Estimates for ideal, clean interfaces

| Formula | Theory | Remark | Result |
|---|---|---|---|
| Sc(0001) on NiSi(111) (MnP structure) | surrogate r2SCAN+rVV10 | this method has passed no lab check, and failed one on pairs that react | work of interfacial separation per unit area 4 J m⁻² |
| cubic PbTiO3(100) on top of monoclinic ZrSe3(001) | surrogate r2SCAN+rVV10 | - | interface separation energy 0.5 J m⁻² |
| P-6m2 WC(10-11) on P63mc ZnO(11-20) | surrogate r2SCAN+rVV10 | this method failed a lab check: work of separation | interface separation energy 3.1 J m⁻² |
| rhombohedral Ti5Al2C3(0001) on top of monoclinic Sc2Si2O7(110) | surrogate r2SCAN+rVV10 | this method failed a lab check: work of separation | interface separation energy 2 J m⁻² |
| tetragonal HgCdTe2(100) [zincblende (110)] on top of cubic SrTiO3(110) | surrogate r2SCAN+rVV10 | - | interface separation energy 0.4 J m⁻² |
| rock-salt NaI(100) on top of tetragonal Ba2OTe(001) | surrogate r2SCAN+rVV10 | - | interface separation energy 0.2 J m⁻² |
| hexagonal Ru7B3(0001) on top of trigonal ZrSe2(0001) | surrogate r2SCAN+rVV10 | this method failed a lab check: work of separation | interface separation energy 1.9 J m⁻² |
| C2/m NbTe2(20-1) on P-3m1 SnS2(0001) | surrogate r2SCAN+rVV10 | this method failed a lab check: work of separation | interface separation energy 0.3 J m⁻² |
| Rh(001) on Si-ended RuSi(111) (caesium chloride structure) | surrogate r2SCAN+rVV10 | this method has passed no lab check, and failed one on pairs that react | work of interfacial separation per unit area 4.9 J m⁻² |
| orthorhombic Nb3B4(001) on top of orthorhombic K2PtS2(011) | surrogate r2SCAN+rVV10 | this method failed a lab check: work of separation | interface separation energy 1.3 J m⁻² |
| orthorhombic TcP3(100) on top of cubic LiCl(100) | surrogate r2SCAN+rVV10 | - | interface separation energy 0.2 J m⁻² |
| cubic AlAs(110) on top of tetragonal BaSrTi2O6(100) [perovskite (110)] | surrogate r2SCAN+rVV10 | - | interface separation energy 1.6 J m⁻² |
| L12 VRh3(110) on top of bcc Ra(100) | surrogate r2SCAN+rVV10 | - | interface separation energy 2.5 J m⁻² |
| hexagonal NdGa2(10-12) on top of L12 VIr3(100) | surrogate r2SCAN+rVV10 | - | interface separation energy 4 J m⁻² |
| Pt(001) on Sr-ended SrMoO3(001) (cubic perovskite structure) | surrogate r2SCAN+rVV10 | this method has passed no lab check, and failed one on pairs that react | work of interfacial separation per unit area 2 J m⁻² |
| hexagonal TaSi2(10-10) on top of AlB2-type YSi2(10-10) | surrogate r2SCAN+rVV10 | - | interface separation energy 2.8 J m⁻² |
| fcc Co(111) on top of cubic BaSnO3(100) | surrogate r2SCAN+rVV10 | this method failed a lab check: work of separation | interface separation energy 1.8 J m⁻² |
| rhombohedral RbLaS2(10-14) on top of tetragonal CaHI(001) | surrogate r2SCAN+rVV10 | - | interface separation energy 0.3 J m⁻² |
| cubic SrPd2(100) on top of tetragonal Si3Ge(110) [diamond structure (100)] | surrogate r2SCAN+rVV10 | this method failed a lab check: work of separation | interface separation energy 3.2 J m⁻² |
| orthorhombic SrNbO3(100) on top of tetragonal WB(001) | surrogate r2SCAN+rVV10 | - | interface separation energy 2.4 J m⁻² |
| tetragonal TaAs(101) on top of cubic V3Sb(111) | surrogate r2SCAN+rVV10 | - | interface separation energy 3.8 J m⁻² |
| C15 YRh2(100) on top of cubic LaCd(100) | surrogate r2SCAN+rVV10 | - | interface separation energy 3.5 J m⁻² |
| hexagonal Ru(10-10) on top of MAX-phase Zr2InN(0001) | surrogate r2SCAN+rVV10 | - | interface separation energy 5.3 J m⁻² |
| CsCl-type LiTl(111) on top of cubic CsAu(110) | surrogate r2SCAN+rVV10 | this method failed a lab check: work of separation | interface separation energy 0.7 J m⁻² |